compound	symmetry	system	theory	unrelaxed formation energy [eV]
AlZr$_3$As$_2$	P6$_3$/mmc	neutral zirconium vacancy defect, Zr-rich	ML-r2SCAN meta-GGA	2.9
Ti3InC	Pm-3m	neutral In vacancy, In-rich	ML-r2SCAN meta-GGA	4.1
LaLuO$_3$ (lanthanum lutetium oxide)	R3c	neutral lutetium vacancy defect, Lu-rich	ML-r2SCAN meta-GGA	16
SrCaPb2O6	Pmn21	neutral Sr vacancy, Sr-rich	ML-r2SCAN meta-GGA	11
Ca$_3$MoN$_4$	Pmn2$_1$	neutral nitrogen vacancy defect, N-rich	ML-r2SCAN meta-GGA	3.5
SrSc2Si3O10	P21/m	neutral Sr vacancy, Sr-rich	ML-r2SCAN meta-GGA	12
Cu2V3HfS8	Pmna	neutral Cu vacancy, Cu-rich	ML-r2SCAN meta-GGA	1.0
Hf$_5$Au$_4$	P4$_1$2$_1$2	neutral hafnium vacancy defect, Hf-rich	ML-r2SCAN meta-GGA	2.5
Rh3S4	R-3m	neutral S vacancy, S-rich	ML-r²SCAN+rVV10	2.7
CuAuTe	Pnma	neutral Cu vacancy, Cu-rich	ML-r2SCAN meta-GGA	0.33
PrOBr (praseodymium oxybromide)	P4/nmm	neutral praseodymium vacancy defect, Pr-rich	ML-r²SCAN+rVV10	15
Y2ZnO4	C2/m	neutral Zn vacancy, Zn-rich	ML-r2SCAN meta-GGA	6